Neural-network predictions for possibly hypothetical materials

When triclinic Ca<sub>2</sub>Ga<sub>3</sub>O<sub>9</sub>Sc (P-1) is calculated with ML-r2SCAN meta-GGA, the optical index n is 1.88.

When orthorhombic Hg<sub>3</sub>Rb<sub>2</sub>S<sub>4</sub> (Ibam) is calculated with ML-r2SCAN meta-GGA, the optical index n is 2.24.

When monoclinic F<sub>8</sub>Ge<sub>2</sub>Hf (C2/m) is calculated with ML-HSE06 hybrid DFT, the optical index n is 1.582.

We ran ML-HSE06 hybrid DFT on orthorhombic S<sub>4</sub>SiSr<sub>2</sub> (Ama2) and found that its optical index n is 2.07.

When rhombohedral Co<sub>2</sub>MgO<sub>6</sub>Sn (R3) is calculated with ML-r2SCAN+U and HSE06, the optical index n is 2.23.

We ran ML-HSE06 hybrid DFT on rhombohedral Al<sub>2</sub>S<sub>6</sub>Zn<sub>3</sub> (R3) and found that its optical index n is 2.18.

When rhombohedral H<sub>6</sub>O<sub>12</sub>ScV<sub>3</sub> (R3c) is calculated with ML-r2SCAN meta-GGA, the optical index n is 1.78.

We ran ML-HSE06 hybrid DFT on Sr4Mn6Se3SO6 (P3) and found that its optical index n is 2.18.

We ran ML-r2SCAN meta-GGA on orthorhombic Al<sub>2</sub>O<sub>5</sub>Zr (Cmcm) and found that its optical index n is 1.87.

When triclinic Li<sub>2</sub>S<sub>3</sub>Ti (P-1) is calculated with ML-r2SCAN, of the electrons alone, at long wavelengths, the optical index n is 2.94.

We ran ML-HSE06 hybrid DFT on orthorhombic O<sub>3</sub>PTl<sub>2</sub> (Pbca) and found that its optical index n is 2.04.

We ran ML-HSE06 hybrid DFT on orthorhombic AgLaRaS<sub>2</sub>Te (Cmcm) and found that its optical index n is 2.39.

When tetragonal CdCsO (I4/mmm) is calculated with ML-r2SCAN and r2SCAN+rVV10, the optical index n is 1.99.

When rhombohedral LaLi<sub>3</sub>O<sub>12</sub>Ta<sub>2</sub>Ti<sub>2</sub> (R3) is calculated with ML-HSE06, of the electrons alone, at long wavelengths, the optical index n is 2.18.

When monoclinic GaH<sub>5</sub>Sr (P2<sub>1</sub>) is calculated with ML-r2SCAN meta-GGA, the optical index n is 1.90.

When CoTiO3 (C2/c) is calculated with ML-r2SCAN+U and HSE06, the optical index n is 2.27.

When tetragonal Au<sub>4</sub>P<sub>8</sub>Si (I4<sub>1</sub>/a) is calculated with ML-HSE06 hybrid DFT, the optical index n is 3.82.

When monoclinic GaSe<sub>6</sub>Y<sub>3</sub> (Pm) is calculated with ML-r2SCAN meta-GGA, the optical index n is 2.65.

When monoclinic Br<sub>2</sub>GeO (P2<sub>1</sub>) is calculated with ML-HSE06 hybrid DFT, the optical index n is 1.74.

When MgSnP2O7 (P-1) is calculated with ML-HSE06 hybrid DFT, the optical index n is 1.75.

We ran ML-r2SCAN, of the electrons alone, at long wavelengths on hexagonal BiGaO<sub>3</sub> (P6<sub>3</sub>cm) and found that its optical index n is 2.25.

We ran ML-HSE06 hybrid DFT on rhombohedral C<sub>4</sub>Mg<sub>3</sub>O<sub>12</sub>Zn (R32) and found that its optical index n is 1.643.

When orthorhombic F<sub>7</sub>GaK<sub>2</sub>Ni (Imma) is calculated with ML-HSE06 hybrid DFT, the optical index n is 1.439.

When orthorhombic ordered BeSe<sub>0.75</sub>S<sub>0.25</sub> (Pmn2<sub>1</sub>) is calculated with ML-r2SCAN and r2SCAN+rVV10, the optical index n is 2.33.